## Nb2H12C4Se2Br5Cl5 [Cmc21]
ML-r2SCAN+rVV10 results
electron m* (∥ c): 7 m0

## potassium indium chloride (K₃InCl₄) [Cmmm]
ML-r2SCAN+rVV10 results
electron m* (∥ c): 0.6 m0